Surrogate-model predictions

- crystalline InGaZnO4, with Ga and Zn ordered in rows, Li-on-Zn substitution directly beside Na on the Ga sublattice: ML-estimated HSE06 binding energy (positive if they attract) (Li_Zn(0) + Na_Ga(0) → Li_Zn–Na_Ga(0)) 0.75 eV